Estimates for ideal, clean interfaces

crystal & functional & remark & result \\
\hline
monoclinic MoO2(100) deposited on MgAl2O4(111) & ML-estimated r2SCAN+rVV10 & this method failed a lab check: work of separation & separation work 1.98 J/m² \\
TbAs(100) deposited on Ni3P(110) & ML-estimated r2SCAN+rVV10 & - & separation work 1.82 J/m² \\
NiSi2(111) deposited on Ir(111) & ML-estimated r2SCAN+rVV10 & - & separation work 4.3 J/m² \\
Ir(100) deposited on LaS(100) & ML-estimated r2SCAN+rVV10 & - & separation work 2.95 J/m² \\
Fe(110) deposited on Ir3Si(001) & ML-estimated r2SCAN+rVV10 & - & separation work 5.2 J/m² \\
TaB2(10-11) deposited on LiGa(111) & ML-estimated r2SCAN+rVV10 & - & separation work 1.55 J/m² \\
Pm-3m TiRu(110) on R-3m NaScO2(10-14) & ML-estimated r2SCAN+rVV10 & this method failed a lab check: work of separation & separation work 1.41 J/m² \\
Ir2P(111) deposited on Ta3N5(001) & ML-estimated r2SCAN+rVV10 & this method failed a lab check: work of separation & separation work 2.18 J/m² \\
Au(001) on TiSi2(010) (C49 structure) & ML-estimated r2SCAN+rVV10 & this method has passed no lab check, and failed one on pairs that react & ideal work of separation (W_sep) 2.84 J/m² \\
δ-NbN(100) deposited on Pd(111) & ML-estimated r2SCAN+rVV10 & - & separation work 3.26 J/m² \\
Sb2Te(0001) deposited on CsCuO(010) & ML-estimated r2SCAN+rVV10 & this method failed a lab check: work of separation & separation work 0.32 J/m² \\
Ni(001) in contact with Sn-terminated Ti2SnC(0001) (211 MAX structure) & ML-estimated r2SCAN+rVV10 & this method has passed no lab check, and failed one on pairs that react & ideal work of separation (W_sep) 3.62 J/m² \\
Pm-3m HoRh(110) on Pbcn W2C(010) & ML-estimated r2SCAN+rVV10 & - & separation work 3.88 J/m² \\
InSe(0001) (P-6m2) deposited on Pb3O4(100) & ML-estimated r2SCAN+rVV10 & - & separation work 0.25 J/m² \\
LaZn(110) deposited on Pd2Si(11-21) & ML-estimated r2SCAN+rVV10 & - & separation work 2.55 J/m² \\
I4/m Nb5Te4(110) on Fm-3m MgO(100) & ML-estimated r2SCAN+rVV10 & this method failed a lab check: work of separation & separation work 0.31 J/m² \\
Pnma SrCO3(101) on Pm-3m CsHgF3(100) & ML-estimated r2SCAN+rVV10 & - & separation work 0.72 J/m² \\
Y(0001) in contact with TaN-terminated TaN(10−11) (tungsten carbide structure) & ML-estimated r2SCAN+rVV10 & this method has passed no lab check, and failed one on pairs that react & ideal work of separation (W_sep) 3.62 J/m² \\
RbLuSe2(10-14) deposited on BaTiF6(11-20) & ML-estimated r2SCAN+rVV10 & - & separation work 0.35 J/m² \\
Dy(0001) deposited on Pt2Si(112) & ML-estimated r2SCAN+rVV10 & - & separation work 4.18 J/m² \\
HfTe3(001) deposited on Gd2BiO2(103) & ML-estimated r2SCAN+rVV10 & - & separation work 0.77 J/m² \\
VB(010) deposited on NbAs(101) & ML-estimated r2SCAN+rVV10 & - & separation work 3.92 J/m² \\
I-43d Y2C3(100) on Pnma SrNbO3(010) & ML-estimated r2SCAN+rVV10 & - & separation work 2.15 J/m² \\
ScSi(001) deposited on Ru4Si3(001) & ML-estimated r2SCAN+rVV10 & - & separation work 3.16 J/m² \\
I41/amd Sn(100) on Fddd Sc2Te3(001) & ML-estimated r2SCAN+rVV10 & this method failed a lab check: work of separation & separation work 0.54 J/m² \\
Li(110) deposited on CoGe2(110) & ML-estimated r2SCAN+rVV10 & - & separation work 2.15 J/m² \\
BaMoO3(100) deposited on Nb5B6(010) & ML-estimated r2SCAN+rVV10 & - & separation work 3.52 J/m² \\
Cmcm NiB(110) on F-43m GaSb(110) & ML-estimated r2SCAN+rVV10 & this method failed a lab check: work of separation & separation work 1.66 J/m² \\
PdCu3(100) deposited on PtGeSe(010) & ML-estimated r2SCAN+rVV10 & this method failed a lab check: work of separation & separation work 1.93 J/m² \\
Hf3Al3C5(0001) deposited on CdSnAs2(110) & ML-estimated r2SCAN+rVV10 & this method failed a lab check: work of separation & separation work 1.92 J/m² \\
Co2MnSi(110) deposited on Co2FeAl(110) & ML-estimated r2SCAN+rVV10 & - & separation work 5.58 J/m² \\
TiRe(100) deposited on KrF2(112) & ML-estimated r2SCAN+rVV10 & this method failed a lab check: work of separation & separation work 6.81 J/m² \\